# Values estimated by a neural network for known or invented materials (not first-principles results)

Calculations on sodium lead manganese bromide (NaPbMnBr5) (space group C2/c, monoclinic) with ML-r2SCAN+U+rVV10 yield a ΔHf (incl. SOC) of -1.2 eV/atom.

Calculations on TaNb8VCr3 (space group Ibam) with ML-r2SCAN yield a localised surface plasmon Q factor (−ε1/ε2) for 633 nm light of 0.1.

Calculations on the Al3Sc(111)/fluorite-structured CaF2(111) interface with ML-r2SCAN+rVV10 yield an interfacial distance of 2.2 angstrom.

With ML-HSE06, we obtain for Cu3NbSeTe3(11-20) (space group R3m, rhombohedral) (from the bulk band edges) an E_vac − E_CBM of 3.2 eV.

Calculations on strontium vanadium oxide (Sr2V2O5) (space group Pnma, orthorhombic) (at 300 K) with ML-r2SCAN+U yield a ρc_v of 2.5 MJ/(m³ K).

Calculations on Ni(001) on B-ended ReB2(0001) (rhenium diboride structure) with ML-r2SCAN+rVV10 yield an interfacial distance of 1.5 angstrom.

Calculations on intermetallic Ba2ZrAgIr2 (space group Pnma, orthorhombic) with ML-r2SCAN yield an E_coh (SOC) of 4.6 eV/atom.

With ML-r2SCAN+rVV10, we obtain for CdInClSe (space group Cmmm) a cohesive energy (E_coh) of 2.8 eV/atom.

With ML-r2SCAN, we obtain for intermetallic LaPdAgFe2 (space group P4/nmm, tetragonal) a reflectance (λ = 633 nm) of 57 %.

With ML-r2SCAN, we obtain for LuGaO4 (space group Cmmm) a C12 of 58 GPa.

Calculations on a neutral missing Ge atom in manganese titanium germanide (MnTiGe2) (space group P-3m1, trigonal) with ML-r2SCAN yield a change in net spin moment caused by a single vacancy of 0.90 Bohr magnetons.

With ML-r2SCAN, we obtain for potassium cadmium aluminum phosphide (KCdAlP2) (space group P2/m, monoclinic) (at 300 K) a heat-capacity-weighted anharmonic linewidth (% of frequency) of 2.1.